Approximate values from a learned model for known or invented materials (not calculations).

Calculations on the Al0.875Ga0.125As/GaAs0.3125P0.6875 heterojunction, coherently strained to (001)-oriented GaAs with ML-HSE06 with spin–orbit coupling (remark: this method failed a lab check) yield a valence band offset of Al0.875Ga0.125As with respect to GaAs0.3125P0.6875 of -0.3 eV.
With ML-r2SCAN, we obtain for amorphous SiO2/HfO2 with an oxide layer of 75% Sn and 25% B (remark: a learned potential made the glass; this method failed a lab check; the HfO2 is largely crystalline) a Vt shift of -0.04 V.
With ML-RPBE, we obtain for the (100) face of ScCr4C4 [I4/m] a DFT-RPBE COOH adsorption energy of -1.7 eV.
With ML-r²SCAN+rVV10, we obtain for Sr(111)/Ta-terminated ε-Fe2N-type Ta2N(10−11) (remark: this method failed a lab check) a W_sep of 2.2 J/m^2.
Calculations on amorphous In84Zn11W5 oxide with ML-r²SCAN+rVV10 (remark: a learned potential made the glass) yield a Young's modulus of elasticity of 104 GPa.
Calculations on In on Ge's site in SnGe7 [P-43m] with an ML model of the study of a defect (r²SCAN, against HSE06's band edges) (remark: further charges may be stable) yield a defect formation energy E_f (EF at midgap, most favorable chemical potentials) of 0.5 eV.
Calculations on rhombohedral RbHoS2(10-14) with a cubic CuBr(111)A overlayer, coincidence cell 2 with ML-r²SCAN+rVV10 (remark: this method failed a lab check) yield a W_sep of 0.7 J/m^2.
Calculations on a-Pr2Si2O7/InGaAs2 with ML-r²SCAN with hybrid band edges (remark: a learned potential made the glass; this method failed a lab check; 4f levels left out) yield a conduction band offset (CBO, barrier for electrons) of 3.5 eV.
Calculations on K(110) on In2O3(11−20) (corundum structure) with ML-r²SCAN+rVV10 (remark: this method failed a lab check) yield a W_sep of 1.3 J/m^2.
Calculations on β-Al0.5In0.25Ga1.25O3/β-Al1.5In0.25Ga0.25O3 on β-Al0.25Ga1.75O3(010) with an ML model of a dielectric-dependent hybrid with spin–orbit coupling (remark: this method failed a lab check) yield a conduction band offset of β-Al1.5In0.25Ga0.25O3 with respect to β-Al0.5In0.25Ga1.25O3 of 0.8 eV.
Calculations on Tl5Bi3O [I4/mcm] with ML-r²SCAN+rVV10 yield a heat of formation of -0.2 eV per atom.
With ML-r2SCAN, we obtain for HoSc2Fe9 [R-3m] a heat of formation of -0.1 eV per atom.
With ML-HSE06, we obtain for Au3Ta7O19 [P63/m] an estimated Eg of 2.3 eV.
Calculations on amorphous Ge56Sb14Te30 with ML-r²SCAN with HSE06's shift (remark: a learned potential made the glass; this method failed a lab check) yield an estimated optical gap E_opt from Tauc extrapolation of 0.3 eV.
With ML-r²SCAN+rVV10, we obtain for bilayer AgCSO3F3 (remark: this method failed a lab check) a work of separation W_sep of 0.15 J/m^2.
With ML-r²SCAN+rVV10 with HSE06 band edges, we obtain for the Ga(010)–1L-BiOBr interface (remark: this method failed a lab check) an n-type Schottky barrier height of -0.3 eV.
Calculations on amorphous SiO2/HfO2 with an oxide layer of 75% Nb and 25% V with ML-r2SCAN (remark: a learned potential made the glass; this method failed a lab check; the HfO2 is largely crystalline) yield a Vt shift of -0.28 V.
Calculations on a L12 HfIr3(110) contact to wurtz-stannite AgCd2GaS4(010) with ML-r²SCAN+rVV10 with HSE06 band edges (remark: this method failed a lab check) yield an n-type Schottky barrier height of 0.7 eV.
With ML-r²SCAN+rVV10 with HSE06 band edges, we obtain for a B2 TiTc(110) contact to cubic SrS(100) (remark: this method failed a lab check) an n-type Schottky barrier height of 0.3 eV.
Calculations on Pd(001)/B-type pentoxide-type Ta2O5(100) with ML-r²SCAN+rVV10 (remark: this method failed a lab check) yield a W_sep of 1.2 J/m^2.
Calculations on a cubic TiN(100) contact to 4H SiC(11-20) with ML-r²SCAN+rVV10 with HSE06 band edges (remark: this method failed a lab check) yield an n-type Schottky barrier height of 1.7 eV.
Calculations on PtTl2 [Fm-3m] with ML-r2SCAN yield an unscreened plasma frequency of 6.8 eV.
Calculations on orthorhombic SrSi6N8(100) with a fcc Ag(110) overlayer with ML-r²SCAN+rVV10 (remark: this method failed a lab check) yield a W_sep of 1.4 J/m^2.
With ML-r²SCAN+rVV10 with HSE06 band edges, we obtain for Fm-3m Li2O(111) on Fd-3m C(110) a valence band offset of Li2O with respect to C of 0.7 eV.